Estimates, from a fitted model

# ML-estimated band gap [electron volts]; ML-estimated Debye characteristic temperature [K]
RbV0.95Nb0.05Cu2S4: 1.47 241
Cu1.79Ag0.21ZnSnS4: 1.49 299
ZnHg3Te2Cl4: 2.58 135
Ga1.04Sb0.96Se0.3: 0.73 256
CuSbPbS0.44Se2.56: 0.89 176
Rb0.4K0.6InPHO5: 4.72 380
Sn0.7Co0.3O2: 2.03 506
NaPt(PSe3)2: 1.53 166
AgCd2InS4: 1.87 209
CrBa2O5: 1.86 288
Rb2SnI5Br: 1.41 105
Na0.15K0.85AsSe2 (Cc, #9): 1.87 162
K0.1Tl0.9InS2: 2.28 184
Cu(SiSe2)2: 1.81 213
Tl9Ce0.8Nd0.2Te6: 0.50 124
Cd2Si (Fm-3m, #225): 0.53 271
Cs2SiBr6: 3.73 113
Na2MnGe2S6: 2.44 244
BaCo3.59Os2.41O11: 0.80 377
SrCoSF: 1.16 319
Co0.12Fe3.88Ni3P6O24: 2.20 562
Ni2PbO4: 1.42 349
caesium tungstate (Cs2WO4): 5.42 155
Lu2S3O12: 7.51 322
CuGeTe2: 0.63 213
NbNiS5: 0.91 306
ScFeSSeO: 1.01 286
Li2ZnAg2GeS5: 2.61 275
Li0.93Zn0.1Ga0.07Ge1.9N3: 3.73 627
RbBi3(FO2)2: 3.19 208
Mn2SnCl4: 3.35 207
Zn0.67Mg0.33S: 4.05 342